Properties predicted by machine learning (not simulated directly):

Calculations on the ZnSrGe₂O₆ (100) surface (P1) (from the bulk band edges) with ML-r²SCAN yield a VBM depth below vacuum of 7.33 eV.

With ML-r²SCAN, we obtain for the CaAgSb (210) surface (Pnma) (from the bulk band edges) a VBM depth below vacuum of 3.75 eV.